Neither calculated nor measured, every value below is a machine-learned model's estimate of what the named method would find. Some random noise has been added.

Based on ML-estimated DFT-HSE06, the pair binding energy (neutral defects, energy cost of separating the pair) for interstitial Ni next to interstitial Pd in CuAu-I ordered InGaAs2 (P-4m2, an ordered alloy) is estimated at 0.62 eV.
Entry for the Br_O-Be_Sc complex in cubic scandium oxide: ML-estimated DFT-HSE06 pairing energy for neutral pair from neutral constituents (energy cost of separating the pair) = 5.71 eV.
For a system consisting of the complex formed by a Ca-on-Al substitution and an Ag-on-Al substitution in alpha-aluminum oxide (R3̄c), the ML-estimated DFT-HSE06 pairing energy (neutral pair from neutral constituents, positive means attraction) is 0.1 eV.
Entry for the complex formed by Li in an interstitial position and a Bi-on-Ti substitution in rutile titania (P42/mnm): ML-estimated DFT-HSE06 association energy (energy cost of separating the pair) for neutral defects = 0.59 eV.
In the ML-estimated DFT-HSE06 description of 1L molybdenum diselenide with a single As atom replacing Se sitting right next to one Zr atom in place of a host Mo atom, the binding energy (cost of moving the two defects far apart, all species neutral) is 0.7 eV.
If you need the pair binding energy (energy released on pairing) for neutral pair from neutral constituents for the Te(O)-As(Ti) associate in rutile titanium(IV) oxide, ML-estimated DFT-HSE06 gives -0.2 eV.
In the case of a defect pair of a Te substitutional on O and a Ta substitutional on Ti in tetragonal O3SrTi, the binding energy (positive if they attract) (between neutral defects) from ML-estimated DFT-HSE06 is -0.5 eV.
The ML-estimated DFT-HSE06 neutral complex binding energy for the Ni-on-W substitution with Sb at a site normally held by S as its nearest neighbour in 1L tungsten disulfide is 0.99 eV.
For the binding energy (positive if they attract) (between neutral defects) of the (Bi_As + S_As) complex in GaAs (gallium(III) arsenide), ML-estimated DFT-HSE06 yields 0.5 eV.
The ML-estimated DFT-HSE06 number for the binding energy of the complex (positive means attraction) for neutral defects of v(Sr)–Au(Ti) in tetragonal SrTiO3 is -0.1 eV.
Applied to a Mo_i-Te_O pair in rutile (TiO2), ML-estimated DFT-HSE06 gives the E_bind for neutral pair from neutral constituents (isolated defects minus complex) as -0.60 eV.
With exchange and correlation described by ML-estimated DFT-HSE06, the complex binding energy for neutral pair from neutral constituents (positive means attraction) for the Na-H pair (Na_{i}–H_{i}) in zinc-blende CdTe is about 0.7 eV.
Q: What is the ML-estimated DFT-HSE06 binding energy (positive if they attract) (between neutral defects) for a complex of a Se-for-C substitution and a Br-for-C substitution in zinc blende SiC? A: -0.12 eV.
For the $\mathrm{Cr_{Sn}}$–$\mathrm{Cd_{Sn}}$ complex in rutile tin dioxide, the binding energy (positive if they attract) (between neutral defects) at the ML-estimated DFT-HSE06 level of theory is about 1.9 eV.
With exchange and correlation described by ML-estimated DFT-HSE06, the binding energy (positive if they attract) (between neutral defects) for an interstitial Ni atom adjacent to a B substitutional on W (Ni_i–B_W) in 2H-WSe2 is 2.49 eV.
At the ML-estimated DFT-HSE06 level, the binding energy Eb (neutral defects, isolated defects minus complex) for the palladium–carbon complex (PdGa–CN) in wurtzite GaN is 1.5 eV.
